None of the values below was calculated or measured; each is a machine-learned estimate of what the named method would yield. Some random noise has been added.

The work of separation obtained with ML-r2SCAN for Ir(111) on KCl(001) (rock salt structure) with 11.3 Cl atoms per square nanometre where the two meet (remark: not checked against measurements) is 0.1 J/m2.
According to ML-r2SCAN+rVV10, the impurity-modified work of separation for the Os(0001)/VB(111) (CrB structure) stack with B at a dose of 8.6e14 cm^-2 between the layers (remark: this method has passed no lab check, and failed one on pairs that react) equals 5.58 J/m2.
Note on an interstitial W atom as a nearest neighbour of the Cu interstitial in zinc-blende GaP (remark: all defects neutral): pair binding energy with ML-HSE06 is about 0.5 eV.
Estimated interfacial dopant segregation energy for one Ti atom in an interstitial position at the interface between Li and SiGe(001) (remark: an idealized interface) (ML-r2SCAN): -0.5 eV.
Using ML-HSE06, we find that the association energy (energy released on pairing, with all species neutral) for a single S atom replacing Ge directly beside Ni at a site normally held by Si in SiGe is about 2.41 eV.
We consider the product of the Nb interstitial falling into a single C vacancy in SiC (F-43m), for which the ML-HSE06 pair binding strength (energy by which the neutral pair lies below its separate neutral constituents) is 4.2 eV.
ML-r2SCAN segregation energy (final minus initial energy as the dopant leaves the semiconductor interior for the best interface site) for an interstitial N atom at the boundary between Si(110) and a film of EuSi2 (ThSi2 type) (remark: an idealized interface): -3.2 eV.
The sequential binding energy (energy with which the preformed neutral cluster holds one further neutral interstitial) for silicon containing an extra Nb atom between lattice sites attached to the SeV cluster, according to ML-HSE06, is about 3.3 eV.
Within ML-r2SCAN, the interface segregation energy for the Cr_i defect located at the Si(001)/amorphous Ba0.8La0.2O1.1 boundary (remark: an idealized interface; a learned potential made the glass) comes to -0.7 eV.
ML-r2SCAN predicts the segregation energy (negative when the best interface site is more stable than a site inside the semiconductor) for an interface between YCu5 (relaxed from COD 2106139) and Si(001) containing Te on the Si sublattice (remark: an idealized interface) to be -2.0 eV.
In ML-r2SCAN, the segregation energy (negative when the best interface site is more stable than a site inside the semiconductor) associated with PtGe (MnP type) on Si(001) with an extra Ta atom between lattice sites at the interface (remark: an idealized interface) is -1.8 eV.
Property: association energy (energy released on pairing, with all species neutral); system: a pair of adjacent defects in germanium comprising one In atom in place of a host Ge atom and a single Zn interstitial; ML-HSE06 value: about 0.86 eV.
For Li(110) on α-silicon nitride-type Si3N4(0001) with 3.9 H atoms per square nanometre between them (remark: this method failed its lab check), ML-r2SCAN+rVV10 gives the relaxed adhesion energy (work per area to split the interface, minimized over which surface keeps the impurity) as 1.87 J/m2.
When the V3Sn/Si(111) heterointerface hosting an extra Mn atom between lattice sites (remark: an idealized interface) is treated with ML-r2SCAN, the interfacial segregation energy is about -2.03 eV.
